Predictions of a model fitted to DFT for materials that may not exist (not simulated directly):

formula; symmetry; method; estimated band gap [eV]
Si3TiCr4; Pmmm, no. 47; ML-r2SCAN meta-GGA; 0.00
Ba(OH)2·3H2O; Pnma; ML-r²SCAN+rVV10; 5.35
Al3H3Se4S2; C2/c, no. 15; ML-r²SCAN+rVV10; 2.82
ordered Mg0.5Zn0.5TaPO5; P3m1, no. 156; ML-r²SCAN+U; 0.95